Estimated by a model fitted to DFT

Within estimated HSE06, C on Ga's site next to interstitial C in wurtzite GaN (remark: shallow levels aren't counted) is found to have a depth of the 0/-1 level below the CBM of 0.03 eV.

Migration of interstitial La in ZnS (F-43m) (zinc-blende, charge +3) was studied in ML-estimated HSE06, where its hopping barrier for long-range diffusion equals 1.4 eV.

The N_Si-Be_i complex in 4H-SiC was studied in ML-predicted HSE06, where its complex binding energy, N_Si(+1) + Be_i(+2) → N_Si–Be_i(+3) equals -0.2 eV.

The first-neighbour pair formed by a single N atom replacing O and one Li atom in place of a host Hf atom in Hf0.5Zr0.5O2 in hafnia's polar orthorhombic form, with Hf and Zr in alternate (001) planes was studied in surrogate HSE06, where its binding energy (positive if they attract) (Li_Hf(-1) + N_O(+3) → Li_Hf–N_O(+2)) equals 3.93 eV.